Surrogate-model predictions

formula & method & remark & work of separation [J/m²] \\
\hline
tetragonal MoO₂(100)/ZrRu(100) & estimated r2SCAN+rVV10 & - & 3.63 \\
Rh(100)/cubic ZnS(100) & estimated r2SCAN+rVV10 & this method failed a lab check: work of separation & 2.81 \\
ZrRu(111)/Pt₂Te₃(0001) & estimated r2SCAN+rVV10 & - & 2.33 \\
Mo₂N(001)/KBr(100) & estimated r2SCAN+rVV10 & this method failed a lab check: work of separation & 0.43 \\
TiAl(101)/TiSb₂(110) & estimated r2SCAN+rVV10 & - & 2.69 \\
Mg(101̄1)/BaAg₂(112) & estimated r2SCAN+rVV10 & - & 1.33 \\
NiMnSb(100)/LaOS(201) & estimated r2SCAN+rVV10 & this method failed a lab check: work of separation & 1.86 \\
TmMg(100)/Ni₃Si(100) & estimated r2SCAN+rVV10 & - & 3.91 \\
FePt(001)/NdGa₂(0001) & estimated r2SCAN+rVV10 & - & 3.91 \\
Ba₃P₄(110)/cubic CdS(110) & estimated r2SCAN+rVV10 & - & 0.68 \\
TmTl(100)/Zr₃Al₃C₅(0001) & estimated r2SCAN+rVV10 & - & 2.67 \\
Ta₂Ni(110)/YCu₅(0001) & estimated r2SCAN+rVV10 & - & 4.46 \\